Machine-learning estimates, not calculations

zinc-blende Si0.5Ge0.5 (space group F-43m), H–Al complex (H_{i}–Al_{Si}), ordered alloy; estimated hybrid DFT (HSE06); binding energy (positive if they attract) (Fermi level at the conduction band's bottom): -0.31 eV
wurtzite GaN (space group P63mc), Ti on Ga's site next to interstitial Li; ML-predicted hybrid DFT (HSE06) (remark: shallow levels aren't counted); transition level above valence band (+2/+1): 2.32 eV
monoclinic HfO2 (space group P21/c), As on O's site next to Nb on Hf's site; ML-hybrid DFT (HSE06); binding energy (positive if they attract) (As_O(-1) + Nb_Hf(+1) → As_O–Nb_Hf(0)): 0.94 eV
zircon (ZrSiO4), vacancy–Sn complex (Vac_{O}–Sn_{Si}); ML-predicted hybrid DFT (HSE06) (remark: shallow levels aren't counted); transition level above valence band (-1/-2): 5.66 eV
Ge, Vac_{Ge}-mediated Mn_{Ge} diffusion, -2 charge state; ML-predicted DFT (r2SCAN); migration barrier: 1.01 eV
hexagonal La2O3, complex of interstitial vanadium and F at the O position; ML-estimated hybrid DFT (HSE06); binding energy (positive if they attract) (F_O(+1) + vanadium_i(-1) → F_O–vanadium_i(0)): 0.36 eV
bixbyite In2O3 (space group Ia-3), La on In's site next to N on O's site; ML-hybrid DFT (HSE06) (remark: shallow levels aren't counted); transition level above valence band (+2/+1): 1.65 eV
fluorite-type CaF2 (space group Fm-3m), Zr interstitial migration, +2 charge state; ML-predicted hybrid DFT (HSE06); migration barrier: 2.41 eV
rutile SnO2 (space group P42/mnm), Nb–Li complex (Nb_{Sn}–Li_{Sn}); ML-estimated hybrid DFT (HSE06); binding energy (positive if they attract) (Li_Sn(-1) + Nb_Sn(+1) → Li_Sn–Nb_Sn(0)): 1.21 eV
4H-SiC (space group P63mc), Na–Sc complex (Na_{i}–Sc_{Si}); ML-predicted hybrid DFT (HSE06); binding energy (positive if they attract) (between neutral defects): 3.47 eV
GaP, Ru interstitial migration, +2 charge state; ML-estimated DFT (r2SCAN); migration barrier: 1.38 eV
GaAs, S–Mo complex (S_{As}–Mo_{Ga}); surrogate hybrid DFT (HSE06); binding energy (positive if they attract) (between neutral defects): 0.98 eV